amorphous 73.9SiO₂·21.2B₂O₃·4.8ZrO₂ by ML-r2SCAN (remark: a learned potential made the glass) → total dielectric constant (electronic + ionic) 3.9
amorphous 70HfO₂·30SnO₂ by ML-r2SCAN (remark: a learned potential made the glass) → total dielectric constant (electronic + ionic) 17
a-Zr₆₂H₃₈ (ρ = 2.170 g/cm³) by ML-r2SCAN (remark: a learned potential made the glass) → total dielectric constant (electronic + ionic) 16
amorphous Si73Y27 oxide by ML-r2SCAN (remark: a learned potential made the glass) → total dielectric constant (electronic + ionic) 7.1
amorphous 36.1Ta₂O₅·57.1PbO·6.8HfO₂ by ML-r2SCAN (remark: a learned potential made the glass) → total dielectric constant (electronic + ionic) 21
a-Ge₅₄Sb₇Te₁₃Se₂₆ by ML-r2SCAN (remark: a learned potential made the glass) → total dielectric constant (electronic + ionic) 25
a-Al₃₁Te₆₉ (ρ = 3.029 g/cm³) by ML-r2SCAN (remark: a learned potential made the glass) → total dielectric constant (electronic + ionic) 17
amorphous Al60B40 oxynitride with 39% N by ML-r2SCAN (remark: a learned potential made the glass) → total dielectric constant (electronic + ionic) 8
amorphous 41.7ZnO·35.6MgO·15.3Al₂O₃·7.4In₂O₃ by ML-r2SCAN (remark: a learned potential made the glass) → total dielectric constant (electronic + ionic) 11
amorphous 70.4SiO₂·21.4CaO·6.1HfO₂·2Y₂O₃ by ML-r2SCAN (remark: a learned potential made the glass) → total dielectric constant (electronic + ionic) 6.8
amorphous Sn66Mg21Ga10In3 oxide by ML-r2SCAN (remark: a learned potential made the glass) → total dielectric constant (electronic + ionic) 14
amorphous Ge32Sb24Sn11Te33 by ML-r2SCAN (remark: a learned potential made the glass) → total dielectric constant (electronic + ionic) 39
a-Lu₀.₈₈Ca₀.₁₂O₀.₂₆₂N₀.₇₈₅ by ML-r2SCAN (remark: a learned potential made the glass) → total dielectric constant (electronic + ionic) 18
a-Zn₃₅Si₁₇Te₄₈ by ML-r2SCAN (remark: a learned potential made the glass) → total dielectric constant (electronic + ionic) 14
amorphous Zr53Ga31In16 oxide by ML-r2SCAN (remark: a learned potential made the glass) → total dielectric constant (electronic + ionic) 18
amorphous Si54H46 at 2.001 g/cm³ by ML-r2SCAN (remark: a learned potential made the glass) → total dielectric constant (electronic + ionic) 11
amorphous 90.7HfO₂·9.3B₂O₃ by ML-r2SCAN (remark: a learned potential made the glass) → total dielectric constant (electronic + ionic) 17
a-La₃₇Si₄₀P₂₃ by ML-r2SCAN (remark: a learned potential made the glass) → total dielectric constant (electronic + ionic) 21
amorphous 68.6HfO₂·18.3Al₂O₃·13ZrO₂ by ML-r2SCAN (remark: a learned potential made the glass) → total dielectric constant (electronic + ionic) 17
amorphous 56HfO₂·44WO₃ by ML-r2SCAN (remark: a learned potential made the glass) → total dielectric constant (electronic + ionic) 13
a-Ge₅₅Se₄₅ by ML-r2SCAN (remark: a learned potential made the glass) → total dielectric constant (electronic + ionic) 22
amorphous Hf70Al22Si8 oxide by ML-r2SCAN (remark: a learned potential made the glass) → total dielectric constant (electronic + ionic) 15
amorphous 52ZnO·48SrO by ML-r2SCAN (remark: a learned potential made the glass) → total dielectric constant (electronic + ionic) 13
amorphous Ta21As10Te38Se31 by ML-r2SCAN (remark: a learned potential made the glass) → total dielectric constant (electronic + ionic) 20
amorphous Ti35Bi65 by ML-r2SCAN (remark: a learned potential made the glass) → total dielectric constant (electronic + ionic) 25
a-Si₀.₆₂B₀.₃₈O₁.₂₇₂N₀.₃₅₉ by ML-r2SCAN (remark: a learned potential made the glass) → total dielectric constant (electronic + ionic) 4.3
a-Ca₂₅As₄₃Te₃₂ by ML-r2SCAN (remark: a learned potential made the glass) → total dielectric constant (electronic + ionic) 19
amorphous 49SiO₂·31SnO₂·20WO₃ by ML-r2SCAN (remark: a learned potential made the glass) → total dielectric constant (electronic + ionic) 7.1
amorphous Hf80Si20 oxynitride with 22% N by ML-r2SCAN (remark: a learned potential made the glass) → total dielectric constant (electronic + ionic) 18
amorphous 49SiO₂·28TiO₂·23GeO₂ by ML-r2SCAN (remark: a learned potential made the glass) → total dielectric constant (electronic + ionic) 6.5
amorphous Zr97La3 oxide by ML-r2SCAN (remark: a learned potential made the glass) → total dielectric constant (electronic + ionic) 24
a-Si₇₅P₂₅ (ρ = 2.255 g/cm³) by ML-r2SCAN (remark: a learned potential made the glass) → total dielectric constant (electronic + ionic) 16